All results below come from a machine-learned surrogate that estimates what the named method would give; none is a calculation or measurement. Some random noise has been added.

For the V<sub>3</sub>Pt/Si(111) interface with a single P atom replacing Si (remark: an idealized interface), the segregation energy (best interface site versus semiconductor bulk, negative values favour pile-up) expected from ML-predicted r2SCAN is about -0.7 eV.
For a La-for-Si substitution next to Pt at an interstitial site in zinc-blende Si₀.₅Ge₀.₅ (ordered alloy structure), the ML-predicted HSE06 association energy for neutral defects (positive = bound) is 2.31 eV.
ML-predicted HSE06 | Te on O's site next to interstitial Ta in rutile GeO2 (P42/mnm) | complex binding energy for neutral pair from neutral constituents (energy cost of separating the pair) | about -0.27 eV
Note on the As-on-S substitution immediately neighbouring a single O atom replacing S in monolayer MoS<sub>2</sub>: pairing energy (isolated neutral defects minus neutral pair, positive if bound) with ML-predicted HSE06 is 0.3 eV.
The ML-predicted HSE06 functional places the interstitial-to-cluster binding energy for a single O interstitial added to a single Sb4V defect in diamond-cubic Ge (remark: all defects neutral) at 0.6 eV.
For a system consisting of an extra Al atom between lattice sites at the buried interface of Pd (fcc)-covered Si(001) (remark: an idealized interface), the ML-predicted r2SCAN solute segregation energy (energy with the dopant at its preferred interface site less that with it in the semiconductor) is about -4.0 eV.
For the binding energy (positive if they attract) (between neutral defects) for Na on Si's site next to O on C's site in 3C-SiC (F-43m), the ML-predicted HSE06 value is 4.5 eV.
Next is an added F atom on top of the layer with the Ti adatom as its nearest neighbour in monolayer MoSe<sub>2</sub> (remark: all defects neutral), where ML-predicted HSE06 puts the pairwise binding energy at 4.4 eV.
The ML-predicted HSE06 number for the binding energy of the complex (isolated defects minus complex) for neutral defects of a bismuth–bromine defect pair (Bi_{Be}–Br_{O}) in wurtzite beryllium monoxide (P6_3mc) is -1.2 eV.
Method: ML-predicted HSE06; property: binding energy of the complex (neutral pair from neutral constituents, isolated defects minus complex); structure: P_W-Znᵢ in 2H-tungsten diselenide (P6₃/mmc); value: about 2.1 eV.
Entry for a pair made of the Fe interstitial and the C interstitial in 2H-WSe2: ML-predicted HSE06 binding energy for neutral pair from neutral constituents (positive if bound) = 0.9 eV.
What does ML-predicted r2SCAN give for the dopant segregation energy (positive if the dopant prefers the semiconductor interior to every interface site) of interstitial Ni at the Si(001) face beneath a layer of Sc<sub>0.9</sub>Hf<sub>0.1</sub>O<sub>1.55</sub> (remark: an idealized interface; a learned potential made the glass)? 0.07 eV.
Based on ML-predicted HSE06, the Eb (positive if bound) for neutral pair from neutral constituents for a substitutional Ti impurity neighboring a substitutional La impurity in diamond cubic Si (Fd-3m) is estimated at 3.0 eV.
